The ML-estimated band gap of Ba2.9Ca0.1GaAs3 is generally given as 1.1 electron volts.

Ba2RuP2Pt2O11 / ML-estimated band-gap energy / 1.39 electron-volts